Approximate values from a learned model (not first-principles results).

Formula; Symmetry; System; Theory; Remark; Result
RbB4N2H4Cl2; Imma; -; ML-r²SCAN + spin-orbit coupling; -; spin splitting ΔEVB 0.0 meV
rhombohedral FeCo2As; No. 160; -; ML-r2SCAN meta-GGA; -; spectral extent of optical hyperbolicity 0.00 eV
monoclinic Cu3Zn4In; No. 12; -; ML-r2SCAN meta-GGA; -; elastic modulus c13 68 GPa
monoclinic Tl3ScSb2Se6; No. 12; -; ML-r²SCAN+rVV10 and r²SCAN; -; effective longitudinal optical phonon frequency 19 meV
hexagonal MgTaV3Pd2; No. 174; (10-11) surface plane; ML-r2SCAN meta-GGA; -; isotropic surface stress f (tensile positive) 1.3 N/m
Ga3Bi; I4/mmm; -; ML-r²SCAN+rVV10; -; largest intraband plasma frequency 9.3 eV
hexagonal Pr2Co5B2; No. 194; -; ML-r2SCAN meta-GGA; -; average sound velocity 3.2 km/s
cubic MgZrNi2; No. 225; -; ML-r2SCAN meta-GGA; -; atomic volume 15 Å^3/atom
monoclinic Sr2V2O7; No. 12; -; ML-HSE06 hybrid DFT; -; estimated SOC-corrected band gap 4.9 eV
trigonal TiV2C3; No. 164; -; ML-DFT (PBEsol); -; total magnetic moment per atom 0.00 μ_B/atom
tetragonal BaPt2InSb; No. 129; -; ML-r2SCAN meta-GGA; -; reflectivity at the dip 35 %
monoclinic ZrO2; No. 14; gadolinium dopant on a zirconium site (Gd(Zr)); ML-HSE06 hybrid DFT; "further charges may be stable; 4f levels left out"; transition level ε(0/-) measured down from the CBM 4.5 eV